# Output of a DFT surrogate for materials that may not exist

[ML-r²SCAN] intermetallic SrMoGa2 (space group R3m): elastic constant (C13) = 26 GPa
[ML-r²SCAN+rVV10] CaAcAgS3 (calcium actinium silver sulfide) (space group Cmcm): density = 5.37 g/cm³
[ML-r²SCAN+U shifted to the HSE06 gap] PrTlCrCu3O5 (space group P21/m): efficiency of an ideal solar cell 0.5 μm thick by direct absorption = 9.6 %
[ML-r²SCAN with spin–orbit coupling] Lu3Tl3Te2Se4 (space group P21): valence spin splitting coefficient α = 0.1821 eV Å
[ML-r²SCAN] MgMo3S4 (magnesium molybdenum sulfide) (space group P-1), (100) surface plane: estimated gap at face = 1.30 eV
[ML-r²SCAN+rVV10] La16Sn2Bi5As5 (lanthanum tin bismuth arsenide) (space group R-3m): formation energy with spin-orbit coupling = -1.26 eV/atom
[ML-r²SCAN+rVV10] Mo(110) on Al-ended Nb2AlC(0001) (211 MAX structure) (remark: this method failed a lab check): work of adhesion (at most twice the metal's surface energy) = 4.41 J/m²
[ML-r²SCAN shifted to the HSE06 gap] PrZr3F15 (praseodymium zirconium fluoride) (space group R3m) (remark: 4f levels left out): estimated onset above band gap = 0.084 eV
[ML-r²SCAN] KGd2NbO6 (space group C2/m), at 300 K: median lifetime (heat carriers) = 12.9 ps
[ML-r²SCAN] CaTiNiP2 (calcium titanium nickel phosphide) (space group I-4m2): interband ε2 (0.75 eV) = 17.4
[ML-HSE06 with spin–orbit coupling] InAs–In0.3125Ga0.6875As0.4375Sb0.5625 heterointerface grown on In0.25Ga0.75Sb(001): estimated second layer's gap = 0.192 eV
[ML-r²SCAN] Y2WPt3Si4 (space group P-4m2): states at Fermi level = 0.325 per eV per atom